Estimated by a model fitted to DFT

ML-predicted r²SCAN+rVV10 run on P-4m2 AlGaAs2(100) [zincblende (110)] on F-43m CdS(100) finished: work of separation = 1.25 J/m²
ML-predicted r²SCAN+rVV10 run on film of tetragonal Zr9S2(001) on tetragonal Ca4Bi2O(001) (remark: this method failed a lab check: work of separation) finished: work of separation = 1.39 J/m²
ML-predicted r²SCAN+rVV10 run on film of tetragonal Nb5Te4(100) on cubic Cu(100) finished: work of separation = 0.91 J/m²
ML-predicted r²SCAN+rVV10 run on interface between Sc(0001) and Sn-ended Ti2SnC(0001) (remark: this method has passed no lab check, and failed one on pairs that react) finished: work of separation = 3.31 J/m²
ML-predicted r²SCAN+rVV10 run on C2/m TiO(20-1) on P6/mmm YCu5(0001) finished: work of separation = 2.2 J/m²
ML-predicted r²SCAN+rVV10 run on film of cubic TmTl(110) on tetragonal Nb5Ge3(211) finished: work of separation = 2.52 J/m²
ML-predicted r²SCAN+rVV10 run on film of hexagonal Sm(0001) on cubic TmIn3(110) finished: work of separation = 2.27 J/m²
ML-predicted r²SCAN+rVV10 run on film of orthorhombic Cu2GeTe3(010) on cubic FeCo(110) finished: work of separation = 1.77 J/m²